Estimates, from a fitted model

# ML-estimated lattice constant c [Angstrom]; ML-estimated volume per atom [Å³ per atom]; ML-estimated bulk modulus [GPa]
Sc$_2$CoOs$_5$B$_2$ (P4/mbm, #127) is 2.85 12.94 290
LiLaH$_2$S$_2$O$_9$ (P3$_1$21, #152) is 10.2 11.86 48.7
CsRb2NdP2O8 (P-3m1) is 9.0 16.93 48.1
Ba0.7Ca0.3CuO2 (P4/mmm) is 7.5 14.69 87
SH$_4$O$_{12}$ (P4$_2$/n, #86) is 7.8 11.69 12.1
Ga$_4$InSbS$_9$ (P4$_1$2$_1$2, #92) is 12.6 23.4 34.7
Ba0.6Mg0.4RuO3 (P63/mmc) is 13.8 12.49 135
B$_2$ZrNi$_3$ (P6/mmm, #191) is 4.20 10.56 217
Sr$_{1.86}$Zn$_{0.14}$NiWO$_6$ (I4/m, #87) is 8.1 12.11 152
SrLa$_2$ (P6$_3$/mmc, #194) is 13.0 43.2 20.1
YGeOs$_3$Pd (P6/mmm, #191) is 4.84 16.55 211
Li$_7$Cl$_3$O$_2$ (I4/mmm, #139) is 13.8 12.39 49.7
TmS$_{0.97}$Se$_{0.03}$F (P4/nmm, #129) is 8.3 15.97 113
Au$_5$Eu$_2$F$_{21}$ (P4$_1$2$_1$2, #92) is 11.4 15.25 27.1
Ti$_2$AlGe$_{0.308}$C$_{0.132}$N$_{0.44}$ (P6$_3$/mmc, #194) is 14.3 14.34 142
Mg$_2$MnO$_4$ (I4$_1$/acd, #142) is 12.3 10.29 155